Task: estimate the ML-HSE result for cubic LaAsRhF (F-43m).
Answer: predicted band gap 0.00 eV

Task: estimate the ML-HSE result for rhombohedral rubidium metaborate (R-3).
Answer: predicted band gap 5.59 eV

Task: estimate the ML-HSE result for monoclinic LuCu2Na2Se4 (Cm).
Answer: predicted band gap 0.00 eV

Q: What does ML-HSE give for monoclinic Ga2MgCaBaO6 (P21/m)?
A: The predicted band gap is 4.78 eV.

Task: estimate the ML-HSE result for monoclinic CoZnF4 (P21/c).
Answer: predicted band gap 4.75 eV

Task: estimate the ML-HSE result for orthorhombic La2SrO4 (Pnma).
Answer: predicted band gap 4.76 eV

Task: estimate the ML-HSE result for monoclinic HfMgAcRb3O6 (C2).
Answer: predicted band gap 4.54 eV

Q: What does ML-HSE give for LiCuSi2B12 (R3m)?
A: The predicted band gap is 1.85 eV.

Task: estimate the ML-HSE result for trigonal KAsTeO6 (P312).
Answer: predicted band gap 4.99 eV

Task: estimate the ML-DD-r²SCANH with spin-orbit coupling result for triclinic C30H39N3O7 (P1).
Answer: predicted band gap 5.90 eV

Q: What does ML-HSE give for cubic InYFr2Br6 (Fm-3m)?
A: The predicted band gap is 3.62 eV.

Task: estimate the ML-HSE result for orthorhombic WMnO3F2 (Cmcm).
Answer: predicted band gap 3.68 eV

Task: estimate the ML-HSE result for GaC4N2H4Cl3 (C2/c).
Answer: predicted band gap 4.44 eV

Task: estimate the ML-HSE result for orthorhombic In3GdO6 (Ibca).
Answer: predicted band gap 2.87 eV

Task: estimate the ML-HSE result for tetragonal MoCa6O8 (I4/mmm).
Answer: predicted band gap 1.87 eV

Task: estimate the ML-HSE result for monoclinic Mn2Te6Ru (C2/m).
Answer: predicted band gap 0.00 eV